## C16H12Cl2O2S (P21), (001) surface
ML-PBEsol results
ionization potential: 5.31 eV

## Sb3AsTe6 (P2_1/m), (10-2) facet
ML-r²SCAN+rVV10 results
ionization potential: 4.68 eV

## NaBi2NbO6 (Pa-3), (100) surface
ML-r²SCAN+U results
ionization potential: 6.31 eV

## Ho2Te3 (holmium(III) telluride) (Fddd), (011) facet
ML-r²SCAN results
remark: 4f levels left out
ionization potential: 5.38 eV

## RaAc3O4SeBr (Cm), (10-1) facet
ML-r²SCAN results
ionization potential: 4.25 eV

## rubidium scandium oxide (RbScO2) (Ibam), (010) facet
ML-r²SCAN+rVV10 results
ionization potential: 3.95 eV

## C12H16O5 (P-1), (001) surface
ML-r²SCAN+rVV10 results
ionization potential: 5.30 eV

## Bi2O2Se (I4/mmm), (112) surface
ML-r²SCAN results
ionization potential: 4.94 eV

## GeRuO3 (Cmc21), (100) surface
ML-r²SCAN results
ionization potential: 5.05 eV

## rubidium silver selenide (Rb3AgSe2) (R-3c), (11-20) facet
ML-r²SCAN+rVV10 results
ionization potential: 3.07 eV

## calcium platinum hafnium oxide (Ca8PtHf7O24) (P-3m1), (02-21) facet
ML-r²SCAN results
ionization potential: 4.66 eV

## NS (sulfur mononitride) (Pnnm), (101) facet
ML-r²SCAN results
ionization potential: 6.30 eV

## cesium lutetium aluminum fluoride (Cs2LuAlF6) (Fm-3m), (100) facet
ML-r²SCAN+rVV10 results
ionization potential: 2.91 eV

## MgTeO4 (Cmmm), (010) surface
ML-r²SCAN results
ionization potential: 7.85 eV

## ordered Hg0.5Cd0.5Cl2 (P2/m), (001) facet
ML-r²SCAN+rVV10 results
ionization potential: 7.90 eV

## ordered TiSi0.5Ge0.5O4 (Cmmm), (010) facet
ML-r²SCAN results
ionization potential: 7.89 eV

## Pd3V2Se8 (Pbam), (010) surface
ML-r²SCAN+D4 results
ionization potential: 5.53 eV

## NaU2Ti2FeI16 (C2/c), (001) facet
ML-r²SCAN results
ionization potential: 5.50 eV

## scandium aluminum oxide (Sc3AlO6) (R-3), (12-35) facet
ML-r²SCAN results
ionization potential: 5.82 eV

## manganese vanadium oxide (MnV3O6) (P1), (011) facet
ML-r²SCAN+U results
ionization potential: 4.47 eV

## silver hafnium fluoride (Ag2HfF6) (P-3m1), (11-21) facet
ML-r²SCAN results
ionization potential: 7.23 eV

## calcium strontium tin nitride (Ca3Sr2Sn2N6) (C2/m), (20-1) facet
ML-r²SCAN results
ionization potential: 3.16 eV

## LiCu2TaS4 (P-42m), (001) surface
ML-r²SCAN results
ionization potential: 4.14 eV

## barium zinc arsenide (BaZn2As2) (P-3m1), (01-13) facet
ML-r²SCAN results
ionization potential: 3.57 eV

## K3AgSe2 (R-3c), (01-15) surface
ML-r²SCAN+rVV10 results
ionization potential: 3.40 eV

## Co(OH)2·H2O (P31c), (0001) surface
ML-r²SCAN results
ionization potential: 3.17 eV

## Bi24Ga7AsO48 (Cm), (111) facet
ML-r²SCAN results
ionization potential: 5.02 eV

## calcium lead magnesium telluride (CaPbMg14Te16) (P-4m2), (100) facet
ML-r²SCAN results
ionization potential: 5.44 eV

## barium lanthanum uranium arsenide (Ba3La2UAs6) (C2/m), (20-1) facet
ML-r²SCAN+rVV10 results
ionization potential: 3.38 eV

## francium scandium selenide (FrSc5Se8) (C2/m), (001) facet
ML-r²SCAN+rVV10 results
ionization potential: 4.25 eV

## scandium tin oxide (Sc2SnO5) (C2/c), (10-1) facet
ML-r²SCAN+rVV10 results
ionization potential: 6.94 eV

## La2ZnNiS5 (Cmc21), (530) surface
ML-r²SCAN+rVV10 results
ionization potential: 5.33 eV